crystal	symmetry	case	functional	remark	result
glassy Al19.6Hf13.7La1.8Si1.8O63.1	-	-	ML-r2SCAN meta-GGA	a learned potential made the glass	static dielectric constant 13.0
amorphous Sr79H21 at 2.134 g/cm³	-	-	ML-r²SCAN+rVV10	a learned potential made the glass	modulus of elasticity 24.1 GPa
glassy GaGeTe (atomic ratio Ga:Ge:Te = 45:43:12)	-	-	ML-r²SCAN+rVV10	a learned potential made the glass	modulus of elasticity 75 GPa
barium zirconium oxide (BaZr6O13)	P-1, no. 2	-	ML-r²SCANh	-	clamped-ion dielectric permittivity ε(∞) 4.16
Mg5Si4BAs7	C2, no. 5	300 K	ML-r2SCAN meta-GGA	-	phonon thermal conductivity of the isotopically pure crystal 8.8 W/mK
cubic Mg2GeO4(110) with a cubic VRh3(100) overlayer	-	-	ML-r²SCAN+rVV10	this method failed a lab check	work of interfacial separation 2.77 J/m²
Bi2Si2O7	Fd-3m	-	ML-r²SCANh	-	clamped-ion dielectric permittivity ε(∞) 5.15
yttrium rhenium selenide (Y5ReSe4)	I4/m, no. 87	-	ML-r²SCAN+rVV10	-	G-modulus 44.4 GPa
CoFeC2O6F2	P2/m, no. 10	-	ML-r²SCAN+U	without LO-TO splitting	ω_max(Γ) 1599 cm^-1
nickel indium aluminum oxide (Ni2InAlO5)	P-1, no. 2	-	ML-r²SCAN+U	without LO-TO splitting	ω_max(Γ) 726 cm^-1
La2NI2F	Ibam	-	ML-HSEsol	-	estimated band-gap energy 3.43 eV
MnSi4	I4/m	(110) surface	ML-r2SCAN meta-GGA	-	electron work function 4.64 eV